| formula | symmetry | functional | bandgap calculated with spin–orbit coupling (SOC) [eV] |
|---|---|---|---|
| Ba6In9Bi4Au3 | P-3m1 | ML-HSE06 | 0.02 |
| Au5Ge | P21/m | ML-r2SCAN | 0.00 |